Task: estimate the ML-HSE result for K₂Cd₃SiP₄ (C222, orthorhombic).
Answer: estimated E_gap 1.47 eV